Surrogate-model predictions

ML-r2SCAN+rVV10 predicts that the cubic GeTe(110)/orthorhombic Rh2S3(010) interface has a work of separation per unit area of 1.1 J/m^2.

ML-r2SCAN+rVV10 predicts that Pm-3m HoHg(110) on Fm-3m NbN(100) has a work of separation per unit area of 2.3 J/m^2.

ML-r2SCAN+rVV10 predicts that the cubic HoTe(100)/D0a TaNi3(010) interface has a work of separation per unit area of 3 J/m^2.

ML-r2SCAN+rVV10 predicts that the rhombohedral RbHoSe2(10-14)/cubic CdS(110) interface has a work of separation per unit area of 0.6 J/m^2.

ML-r2SCAN+rVV10 gives the orthorhombic NbB(111)/tetragonal Hf3Te2(001) interface a work of separation per unit area of 1.1 J/m^2.

ML-r2SCAN+rVV10 gives the γ′-Cu3Al(100)/hexagonal LaZn5(11-21) interface a work of separation per unit area of 2.7 J/m^2.

ML-r2SCAN+rVV10 predicts that the orthorhombic NiSi(011)/monoclinic Ni5Ge3(110) interface has a work of separation per unit area of 3.1 J/m^2.

ML-r2SCAN+rVV10 gives a Re(0001) coating on Sr-terminated cubic perovskite-structured SrVO3(001) (remark: this method has passed no lab check, and failed one on pairs that react) an interface separation energy of 1.2 J/m^2.

ML-r2SCAN+rVV10 predicts that the antifluorite Rh2P(111)/tetragonal Ba2HfS4(001) interface (remark: this method failed a lab check: work of separation) has a work of separation per unit area of 1.1 J/m^2.

ML-r2SCAN+rVV10 predicts that I4/m Ti5Se4(100) on Fm-3m Rh(111) has a work of separation per unit area of 2.4 J/m^2.

ML-r2SCAN+rVV10 gives the tetragonal Ta2Ni(110)/tetragonal MoSi2(101) interface a work of separation per unit area of 5 J/m^2.

ML-r2SCAN+rVV10 gives an In(101) coating on rock salt-structured VN(110) (remark: this method has passed no lab check, and failed one on pairs that react) an interface separation energy of 1.9 J/m^2.